crystal  theory  dipole-induced potential shift at the interface [eV]
P-6m2 WC(10-11) on Pm-3m CsHgF3(100)  ML-r²SCAN+rVV10  -0.35